Surrogate-model predictions

surrogate r²SCAN+rVV10 run on GaSe(0001) (P6₃/mmc) with a ScSi(111) overlayer (remark: this method failed a lab check: work of separation) finished: work per unit area to separate the interface into two free surfaces = 0.44 J/m^2
surrogate r²SCAN+rVV10 run on CsPbF₃(110) with an YZn(110) overlayer (remark: this method failed a lab check: work of separation) finished: work per unit area to separate the interface into two free surfaces = 1.41 J/m^2